ML-r2SCAN+rVV10 with HSE06 band edges predicts that the Ir(111)–ML InSe interface (remark: this method failed a lab check) has an electron Schottky barrier of 0.55 eV. ML-hybrid DFT (HSE06) gives Mg2ZnS3 [Imm2] a predicted VBM–CBM gap of 4.02 eV. ML-r2SCAN+rVV10 predicts that the HfN(100)–ML MoSi2N4 interface has a work of adhesion W_adh for rigid separation of 0.83 J m⁻². ML-r2SCAN+rVV10 with HSE06 band edges predicts that the orthorhombic YSi(111)/tetragonal CuGaTe2(110) contact (remark: this method failed a lab check) has an electron Schottky barrier of 0.66 eV.